Estimates from a network trained on simulations for possibly hypothetical materials:

compound	symmetry	functional	heat of formation [eV per atom]
orthorhombic TaY₅	Cmmm, no. 65	ML-DFT-r2SCAN	0.17
triclinic Ba₆PPbSe₄O₆	P1̄, no. 2	ML-DFT-r2SCAN	-2.44